Estimated by a model fitted to DFT

At the ML-predicted DFT-HSE06 level, interstitial Fe next to interstitial K (Fe_i–K_i) in low quartz (silicon(IV) oxide) shows a binding energy (positive if they attract) (Fermi level at the valence band's top) of -1.48 eV.

At the surrogate DFT-HSE06 level, a N dopant on a Si site next to a Zn dopant on a Si site (NSi–ZnSi) in 4H-carborundum shows a binding energy (positive if they attract) (N_Si(+1) + Zn_Si(-2) → N_Si–Zn_Si(-1)) of 1.48 eV.

According to ML-DFT-HSE06, an I dopant on an O site next to interstitial Cu (I_O–Cu_i) in rutile germanium oxide in P4_2/mnm, #136 has a binding energy (positive if they attract) (I_O(+1) + Cu_i(+1) → I_O–Cu_i(+2)) of 0.03 eV.

At the ML-DFT-HSE06 level, a Mg dopant on an Al site next to interstitial Li (Mg_Al–Li_i) in theta-aluminium oxide (remark: shallow levels aren't counted) shows a transition level above valence band (+1/0) of 0.12 eV.

At the ML-DFT-HSE06 level, Ca on Ga's site next to Sr on Ga's site in wurtzite GaN in P63mc (remark: shallow levels aren't counted) shows a transition level above valence band (+1/0) of 0.4 eV.

At the ML-estimated DFT-HSE06 level, Ag on Si's site next to interstitial H in Si2N2O in Cmc21 (remark: shallow levels aren't counted) shows a transition level above valence band (+1/0) of 0.36 eV.

According to estimated DFT-HSE06, a Si dopant on an O site next to a Ti dopant on a Sn site (SiO–TiSn) in cassiterite (tin(IV) oxide) (remark: shallow levels aren't counted) has a transition level above valence band (+1/0) of 2.45 eV.

According to ML-DFT-HSE06, In on Ga's site next to interstitial Ni in zinc-blende GaP in F-43m (remark: shallow levels aren't counted) has a transition level above valence band (+2/+1) of 0.03 eV.

At the surrogate DFT-HSE06 level, an In dopant on a Ga site next to interstitial Cr (In_Ga–Cr_i) in gallium monoarsenide (remark: shallow levels aren't counted) shows a transition level above valence band (+1/0) of 1.01 eV.

According to estimated DFT-HSE06, interstitial C next to interstitial Na (C_i–Na_i) in ferroelectric orthorhombic hafnium dioxide (remark: shallow levels aren't counted) has a transition level above valence band (+1/-1) of 3.52 eV.

At the estimated DFT-HSE06 level, a Cd dopant on a Be site next to a P dopant on a Be site (CdBe–PBe) in wurtzite beryllium monoxide in P6_3mc, #186 shows a binding energy (positive if they attract) (Cd_Be(0) + P_Be(+3) → Cd_Be–P_Be(+3)) of -0.04 eV.

According to estimated DFT-HSE06, a F dopant on an O site next to a Si dopant on an In site (FO–SiIn) in indium gallium zinc oxide in P2/m, #10 (an ordered alloy) has a binding energy (positive if they attract) (F_O(+1) + Si_In(+1) → F_O–Si_In(+2)) of 0.01 eV.

According to ML-predicted DFT-HSE06, a C dopant on an O site next to a Ga vacancy (CO–VGa) in beta-gallia (remark: shallow levels aren't counted) has a transition level above valence band (-1/-3) of 4.07 eV.

At the ML-DFT-HSE06 level, As on Ge's site next to O on Ge's site in diamond-cubic Ge in Fd-3m shows a binding energy (positive if they attract) (between neutral defects) of 1.05 eV.

At the estimated DFT-r2SCAN level, diffusion of interstitial N in boron monoarsenide in F-43m, #216 (zinc-blende, charge state +3) shows a migration barrier of 1.54 eV.

At the ML-DFT-HSE06 level, an Al dopant on a Ti site next to a Si dopant on an O site (AlTi–SiO) in anatase (titanium(IV) oxide) shows a binding energy (positive if they attract) (Al_Ti(-1) + Si_O(+6) → Al_Ti–Si_O(+5)) of 1.66 eV.

At the ML-predicted DFT-HSE06 level, a Mg dopant on a Mo site next to antisite S on the Mo sublattice (MgMo–SMo) in 2H-molybdenum(IV) sulfide in P6_3/mmc, #194 shows a binding energy (positive if they attract) (Mg_Mo(-1) + S_Mo(0) → Mg_Mo–S_Mo(-1)) of 0.95 eV.

According to ML-estimated DFT-HSE06, a B dopant on a Zr site next to interstitial C (B_Zr–C_i) in monoclinic zirconium oxide has a binding energy (positive if they attract) (B_Zr(-1) + C_i(+2) → B_Zr–C_i(+1)) of 3.52 eV.

According to estimated DFT-HSE06, an Al dopant on a Hf site next to a Mg dopant on a Zr site (AlHf–MgZr) in ordered Hf0.5Zr0.5O2 in Pc, #7 (an ordered alloy) (remark: shallow levels aren't counted) has a transition level below conduction band (0/-1) of 4.3 eV.

According to ML-estimated DFT-HSE06, a Zr dopant on an Al site next to a Zr dopant on an Al site (ZrAl–ZrAl) in aluminium arsenide has a binding energy (positive if they attract) (Zr_Al(+1) + Zr_Al(+1) → Zr_Al–Zr_Al(+2)) of -0.21 eV.

At the ML-estimated DFT-HSE06 level, substitutional Te next to substitutional vanadium in cubic diamond (carbon) shows a binding energy (positive if they attract) (Te_C(+2) + vanadium_C(0) → Te_C–vanadium_C(+2)) of 1.1 eV.

According to surrogate DFT-HSE06, a Cu dopant on an In site next to a N dopant on an O site (CuIn–NO) in bixbyite indium sesquioxide in Ia-3, #206 (remark: shallow levels aren't counted) has a transition level above valence band (+4/+3) of 0.46 eV.

At the surrogate DFT-HSE06 level, an In vacancy next to interstitial C (V_In–C_i) in indium monophosphide shows a binding energy (positive if they attract) (v_In(0) + C_i(+1) → v_In–C_i(+1)) of 3.1 eV.

At the ML-DFT-HSE06 level, diffusion of interstitial B in hafnium(IV) silicate in I4_1/amd, #141 (zircon-type, charge state +1) shows a migration barrier of 1.29 eV.